ML estimates for possibly hypothetical materials (not calculations):

ML-DFT-r2SCAN predicts that Ra2Mn2S5 (space group P4/mmm) has a B_0 of 50.8 GPa.
ML-DFT-r2SCAN predicts that CdSnO3 (space group R3c) has a shear modulus G of 75 GPa.
ML-r2SCAN+rVV10 gives a-As9P20Te71 (at.%) (remark: a learned potential made the glass) an E of 20.2 GPa.
an ML model of a dielectric-dependent hybrid + spin-orbit coupling predicts that the CaSnO3/Sr0.5Ca0.5HfO3 interface on a (001) LaYO3 substrate (remark: this method failed a lab check) has a conduction band step from CaSnO3 to Sr0.5Ca0.5HfO3 of 2.44 eV.
ML-DFT-r2SCAN predicts that the (3 1 0) PtNb8 surface (space group I4/mmm) has a surface energy per unit area of 2.55 J/m2.
ML-r2SCAN+rVV10 with HSE06 band edges gives the monoclinic TaON(100)/tetragonal NiF2(100) heterojunction, coincidence cell 3 a valence band step from NiF2 to TaON of 1.21 eV.
ML-DFT-r2SCAN gives Sr2IrZn7 (space group P-4m2) a ΔE_f of -0.25 eV atom⁻¹.
an ML model of a dielectric-dependent hybrid + spin-orbit coupling predicts that the AgSbO3/Ca0.5Pb0.5Sn0.5Ti0.5O3 interface on a (001) KSbO3 substrate (remark: this method failed a lab check) has a valence band step from Ca0.5Pb0.5Sn0.5Ti0.5O3 to AgSbO3 of -0.47 eV.
ML-DFT-r2SCAN predicts that barium borophosphate (space group P-1) (remark: without LO-TO splitting) has a highest phonon wavenumber at q = 0 (without LO–TO splitting) of 1245 cm^-1.
ML-DFT-HSE06 gives Ag3In2Br8 (space group C2/m) a predicted VBM–CBM gap of 0.00 eV.
an ML model of the study of adsorption in HSE06+D4 (starting from r2SCAN+rVV10's structures) gives the (1 0 1) Ag6Ga3Al5Te12S3 surface (space group P-1) a ΔE_O* (HSE06+D4) of 0.42 eV.
ML-DFT-r2SCAN gives a crystalline Zr3Mg/amorphous HfSiO4 stack (remark: a learned potential made the glass) a rigid work of separation of 2.72 J/m2.